Predictions of a model fitted to DFT for materials that may not exist:

We ran ML-r2SCAN+U+rVV10 on MnN$_2$H$_6$F$_2$ (C2/m) and found that its m$_e$* is 0.59 m₀.